Values estimated by a neural network for real and hypothetical materials (not calculations)

We ran ML-r2SCAN shifted to the HSE06 gap on Cs2TeF6 (I4/m) and found that its birefringence at 589 nm is 0.0125.

We ran ML-r2SCAN shifted to the HSE06 gap+SOC on CaBi₂SnO₆ (R3, No. 146) and found that its birefringence at 589 nm is 0.064.